ML-r²SCAN+rVV10 gives Im-3m Na(111) on Fm-3m NiO(100) (remark: this method failed a lab check) a work of separation of 0.89 J/m².